Estimated by a model fitted to DFT

ML-r2SCAN+rVV10 gives Cu3Au(100)/Bi4Se3(0001) a W_sep of 1.22 J m⁻².
ML-r2SCAN+rVV10 gives lead sulfide (111)/antimony telluride (0001) a W_sep of 0.31 J m⁻².
ML-r2SCAN+rVV10 predicts that Gd2BiO2(001)/YbIn(100) has a W_sep of 2.63 J m⁻².
ML-r2SCAN+rVV10 predicts that Si2CN4(100)/RuGe(110) has a W_sep of 1.25 J m⁻².
ML-r2SCAN+rVV10 gives scandium monoselenide (100)/indium(101) a W_sep of 0.87 J m⁻².
ML-r2SCAN+rVV10 gives yttrium(0001) in contact with calcium zirconate (001) (remark: this method failed a lab check: a work of adhesion's change between two substrates) a W_sep of 1.79 J m⁻².
ML-r2SCAN+rVV10 predicts that gold(100)/GeAsSe(001) (remark: this method failed a lab check: work of separation) has a W_sep of 0.66 J m⁻².
ML-r2SCAN+rVV10 gives barium orthoplumbate (001)/cubic germanium telluride (111) a W_sep of 1.2 J m⁻².